Machine-learning estimates (not calculations):

Within ML-r²SCAN+rVV10, K₃AlSe₃ [No. 15] is found to have an effective mass of electrons of 0.31 m_e. Cu₂AgSnP₇ [No. 11] (temperature: 300) was studied in ML-r²SCAN, where its average LTC at 300 K excluding isotope scattering, from r2SCAN Boltzmann transport calculations equals 2.22 W/m·K.